These calculated values have been blurred a little, so none is exact

{"formula": "wurtzite GaN", "case": "In–Li defect pair (In_Ga–Li_Ga)", "xc": "approximate HSE06 hybrid DFT", "E_b (neutral pair from neutral constituents, positive if bound) [eV]": 0.55}
{"formula": "hafnon (HfSiO4)", "case": "B–F defect pair (B_Si–F_O)", "xc": "approximate HSE06 hybrid DFT", "E_b (B_Si^{-} + F_O^{+} ⇌ (B_Si–F_O)^{0}, positive if bound) [eV]": 1.56}
{"formula": "hexagonal La2O3", "sg": "P-3m1", "case": "Ge–O defect pair (Ge_La–O_i)", "xc": "approximate HSE06 hybrid DFT", "remark": "the host may rearrange around Ge_La–O_i(-3)", "E_b (Ge_La^{-} + O_i^{2-} ⇌ (Ge_La–O_i)^{3-}, positive if bound) [eV]": 1.37}
{"formula": "alpha-quartz SiO2", "case": "B–Ge defect pair (B_Si–Ge_Si)", "xc": "approximate HSE06 hybrid DFT", "E_b (B_Si^{-} + Ge_Si^{0} ⇌ (B_Si–Ge_Si)^{-}, positive if bound) [eV]": -0.08}
{"formula": "diamond-cubic Ge", "case": "In–F defect pair (In_Ge–F_i)", "xc": "approximate HSE06 hybrid DFT", "E_b (Fermi level at the valence band maximum, positive if bound) [eV]": 0.69}
{"formula": "rutile SnO2", "case": "oxygen–tin divacancy (V_O–V_Sn)", "xc": "approximate HSE06 hybrid DFT", "remark": "v_O–v_Sn can rearrange into a lower defect; v_Sn(-4) may not be converged; v_Sn can rearrange into a lower defect", "E_b (Fermi level at the conduction band minimum, positive if bound) [eV]": 4.3}
{"formula": "zinc-blende GaSb", "sg": "F-43m", "case": "Be–Be defect pair (Be_Ga–Be_Ga)", "xc": "approximate HSE06 hybrid DFT", "E_b (Be_Ga^{-} + Be_Ga^{-} ⇌ (Be_Ga–Be_Ga)^{2-}, positive if bound) [eV]": -0.45}
{"formula": "HfO2", "sg": "Pca21", "case": "Al on Hf's site next to Zr on Hf's site", "xc": "approximate HSE06 hybrid DFT", "remark": "the host may rearrange around Al_Hf–Zr_Hf(+2); the host may rearrange around Al_Hf(+1)", "E_b (Al_Hf^{+} + Zr_Hf^{0} + h⁺ ⇌ (Al_Hf–Zr_Hf)^{2+}, positive if bound) [eV]": 0.06}
{"formula": "α-Al2O3", "sg": "R-3c", "case": "F on O's site next to Y on Al's site", "xc": "approximate HSE06 hybrid DFT", "E_b (F_O^{-} + Y_Al^{0} ⇌ (F_O–Y_Al)^{-}, positive if bound) [eV]": 1.61}
{"formula": "m-ZrO2", "case": "Cl–Nb defect pair (Cl_O–Nb_Zr)", "xc": "approximate HSE06 hybrid DFT", "E_b (Cl_O^{+} + Nb_Zr^{-} ⇌ (Cl_O–Nb_Zr)^{0}, positive if bound) [eV]": 0.3}
{"formula": "diamond cubic Si", "sg": "Fd-3m", "case": "As on Si's site next to interstitial Si", "xc": "approximate HSE06 hybrid DFT", "E_b (As_Si^{+} + Si_i^{2+} ⇌ (As_Si–Si_i)^{3+}, positive if bound) [eV]": -0.59}
{"formula": "HfZrO4", "sg": "Pc", "case": "C–C defect pair (C_O–C_O), compositionally ordered alloy", "xc": "approximate HSE06 hybrid DFT", "remark": "a level of C_O–C_O may be missing", "E_b (C_O^{2-} + C_O^{2-} ⇌ (C_O–C_O)^{4-}, positive if bound) [eV]": -0.13}
{"formula": "MgO", "sg": "Fm-3m", "case": "Ti–H defect pair (Ti_Mg–H_i)", "xc": "approximate HSE06 hybrid DFT", "E_b (Fermi level at the valence band maximum, positive if bound) [eV]": -0.75}
{"formula": "hexagonal BN", "case": "C–Mg defect pair (C_N–Mg_B)", "xc": "approximate HSE06 hybrid DFT", "E_b (neutral pair from neutral constituents, positive if bound) [eV]": 0.86}
{"formula": "beta-Ga2O3", "case": "Mg–H defect pair (Mg_Ga–H_i)", "xc": "approximate HSE06 hybrid DFT", "E_b (Fermi level at the conduction band minimum, positive if bound) [eV]": 0.72}
{"formula": "2H-MoS2", "case": "W–vacancy defect pair (W_Mo–V_S)", "xc": "approximate HSE06 hybrid DFT", "E_b (W_Mo^{0} + V_S^{0} ⇌ (W_Mo–V_S)^{0}, positive if bound) [eV]": 0.17}
{"formula": "alpha-quartz GeO2", "sg": "P3121", "case": "Si–Y defect pair (Si_Ge–Y_Ge)", "xc": "approximate HSE06 hybrid DFT", "remark": "Si_Ge–Y_Ge can rearrange into a lower defect; Y_Ge can rearrange into a lower defect", "E_b (neutral pair from neutral constituents, positive if bound) [eV]": 0.55}
{"formula": "wurtzite ZnO", "sg": "P63mc", "case": "Na–Si defect pair (Na_Zn–Si_Zn)", "xc": "approximate HSE06 hybrid DFT", "remark": "a level of Na_Zn may be missing", "E_b (neutral pair from neutral constituents, positive if bound) [eV]": 3.59}